formula	space group	theory	result
barium aluminum chromium telluride (Ba₂AlCrTe₅)	Cmc2₁, no. 36	ML-r²SCAN+rVV10	phonon free energy Fph(298 K) -54 meV/atom
intermetallic La₂Au	Pnnm, no. 58	ML-DFT-r2SCAN	−ε′/ε″ (633 nm) 0.5
hafnium manganese oxide (HfMnO₄)	C2/m, no. 12	ML-r²SCAN+U	d ln μ/d ln V of the magnetic moment μ 0.5
ordered SnSe₀.₅S₀.₅	C222₁, no. 20	ML-DFT-r2SCAN	r2SCAN band gap before spin-orbit correction 0.9 eV